Surrogate-model predictions

Compound  Functional  Work of separation W$_{sep}$ [J m-2]
Ag$_{3}$AsS$_{4}$(110) [Pmn2$_{1}$]/GaN(10$\bar{1}$0) [P6$_{3}$mc] interface  surrogate r2SCAN+rVV10  0.9
Ru(0001) [P6$_{3}$/mmc]/Sc$_{3}$InN(110) [Pm$\bar{3}$m] interface  surrogate r2SCAN+rVV10  2.9
TiN(100) [Fm$\bar{3}$m]/Rh(111) [Fm$\bar{3}$m] interface  surrogate r2SCAN+rVV10  2.9
La(0001) [P6$_{3}$/mmc]/Nb$_{4}$O$_{5}$(201) [P4$_{2}$/nmc] interface  surrogate r2SCAN+rVV10  2